Machine-learning estimates, not calculations

When P-3m1 TiTe2(0001) deposited on P42/mnm IrO2(100) is calculated with ML-estimated r2SCAN+rVV10, the work of separation per unit area is 0.55 J m-2.
When Cmcm ZrSi(001) deposited on Cmcm Al2TiO5(010) is calculated with ML-estimated r2SCAN+rVV10 (remark: this method failed a lab check: work of separation), the work of separation per unit area is 1.6 J m-2.
When Pnma La2TiO5(001) on P21/m Bi2In4S9(001) is calculated with ML-estimated r2SCAN+rVV10, the work of separation per unit area is 1.36 J m-2.
We ran ML-estimated r2SCAN+rVV10 on Au(111) bonded to OsO2(101) (remark: this method has passed no lab check, and failed one on pairs that react) and found that its interface separation energy is 1.4 J m-2.
We ran ML-estimated r2SCAN+rVV10 on P4/mmm FeNi(100) deposited on R-3m MoB2(10-14) and found that its work of separation per unit area is 4.02 J m-2.
When C2/m SrBi2O4(100) on Fd-3m Si(110) is calculated with ML-estimated r2SCAN+rVV10, the work of separation per unit area is 0.62 J m-2.
When C2/m TaSb2(20-1) deposited on Fm-3m Pb(111) is calculated with ML-estimated r2SCAN+rVV10, the work of separation per unit area is 1.02 J m-2.
When Pm-3m LiTl(100) deposited on Fd-3m SrPd2(100) is calculated with ML-estimated r2SCAN+rVV10, the work of separation per unit area is 1.81 J m-2.
When Re(0001) bonded to ReO3(110) is calculated with ML-estimated r2SCAN+rVV10 (remark: this method has passed no lab check, and failed one on pairs that react), the interface separation energy is 1.56 J m-2.
We ran ML-estimated r2SCAN+rVV10 on F-43m CdS(110) deposited on P4/nmm LaSF(101) and found that its work of separation per unit area is 0.64 J m-2.
We ran ML-estimated r2SCAN+rVV10 on Pnma LaCrO3(001) deposited on P63mc ZnO(11-20) and found that its work of separation per unit area is 1.57 J m-2.
When P6/mmm BaAg5(10-10) on Pnma GeSe(100) is calculated with ML-estimated r2SCAN+rVV10 (remark: this method failed a lab check: work of separation), the work of separation per unit area is 1 J m-2.
We ran ML-estimated r2SCAN+rVV10 on P63/mmc NiAs(10-10) deposited on P21/c Ba3As14(010) (remark: this method failed a lab check: work of separation) and found that its work of separation per unit area is 0.55 J m-2.
When Pnma PtGe(001) deposited on Fm-3m NaBr(100) is calculated with ML-estimated r2SCAN+rVV10 (remark: this method failed a lab check: work of separation), the work of separation per unit area is 0.29 J m-2.
When P-3m1 AgScSe2(10-14) deposited on Fm-3m MnSe(100) is calculated with ML-estimated r2SCAN+rVV10, the work of separation per unit area is 0.84 J m-2.
We ran ML-estimated r2SCAN+rVV10 on I-42d CuGaS2(101) deposited on C2/m In2Ge2O7(010) and found that its work of separation per unit area is 0.8 J m-2.
When Pm-3m ThRh3(110) deposited on R-3m KTbS2(10-14) is calculated with ML-estimated r2SCAN+rVV10 (remark: this method failed a lab check: work of separation), the work of separation per unit area is 1.95 J m-2.
When Fm-3m NdSb(100) on Fm-3m BaO(100) is calculated with ML-estimated r2SCAN+rVV10 (remark: this method failed a lab check: work of separation), the work of separation per unit area is 0.57 J m-2.
When Fm-3m Al(110) deposited on P3121 IrGe4(0001) is calculated with ML-estimated r2SCAN+rVV10, the work of separation per unit area is 2.14 J m-2.
We ran ML-estimated r2SCAN+rVV10 on Fm-3m Rh(110) deposited on R-3m PtCoO2(0001) and found that its work of separation per unit area is 5.35 J m-2.
We ran ML-estimated r2SCAN+rVV10 on Pnnm RuP2(010) deposited on R-3m NiCl2(0001) and found that its work of separation per unit area is 0.31 J m-2.
When P63/mmc Zr2InN(10-10) deposited on Pbam Y4C5(010) is calculated with ML-estimated r2SCAN+rVV10, the work of separation per unit area is 2.06 J m-2.
We ran ML-estimated r2SCAN+rVV10 on I4/mcm Cr5B3(112) deposited on R-3m RbTbSe2(0001) (remark: this method failed a lab check: work of separation) and found that its work of separation per unit area is 0.72 J m-2.
We ran ML-estimated r2SCAN+rVV10 on Cu3Au(111) on LiYF4(101) (scheelite structure) (remark: this method failed a lab check: a work of adhesion's change between two substrates) and found that its interface separation energy is 0.45 J m-2.
When Pm-3m NbRh3(100) deposited on Cmc21 Rb2S3(010) is calculated with ML-estimated r2SCAN+rVV10 (remark: this method failed a lab check: work of separation), the work of separation per unit area is 2.81 J m-2.
We ran ML-estimated r2SCAN+rVV10 on P4/mmm TiAl(001) deposited on C2/m BiSe2(100) (remark: this method failed a lab check: work of separation) and found that its work of separation per unit area is 3.81 J m-2.
We ran ML-estimated r2SCAN+rVV10 on Pm-3m HoHg(110) deposited on Pm-3m LuMg(110) and found that its work of separation per unit area is 2.39 J m-2.
When Ce(111) bonded to Si2N2O(110) is calculated with ML-estimated r2SCAN+rVV10 (remark: this method failed its lab check), the interface separation energy is 2.62 J m-2.
We ran ML-estimated r2SCAN+rVV10 on Pm-3m YbPd(110) deposited on I41md TaP(001) and found that its work of separation per unit area is 3.12 J m-2.
When Pnma CuSbS2(001) deposited on I4/mcm RbN3(100) is calculated with ML-estimated r2SCAN+rVV10, the work of separation per unit area is 0.4 J m-2.
When Pm-3m Cu3Au(110) on Pa-3 ZnSe2(100) is calculated with ML-estimated r2SCAN+rVV10 (remark: this method failed a lab check: work of separation), the work of separation per unit area is 1.51 J m-2.
When Pm-3n V3Sb(111) deposited on Pbcn W2C(101) is calculated with ML-estimated r2SCAN+rVV10, the work of separation per unit area is 5.41 J m-2.